Q: What does ML-r2SCAN give for V9In3Ga2C4 (I4/mmm)?
A: The shear modulus μ is 91 GPa.